The (0001) facet of TiNiTe$_2$ (space group P$\bar{3}$m1) was studied in ML-r2SCAN, where its work function φ equals 4.45 eV.